Estimates, from a fitted model

# ML-estimated bulk modulus [GPa]; ML-estimated formation enthalpy [eV/atom]; ML-estimated volume per atom [Å³]
CsIn(SiO3)2 | 77 -2.72 14.66
SmVSe4 (space group I41/amd) | 51 -1.23 25.4
SrMg2Bi2 | 36.5 -0.68 31.6
In2B2Se7 | 26.5 -0.38 24.1
PrAgGe (space group P-62m) | 83 -0.69 22.1
K2AuSb0.94Ge0.06 | 18.5 -0.48 33.1
Cs3F9La2 | 30.4 -3.81 20.7
K3TiAs5 | 22.9 -0.61 29.3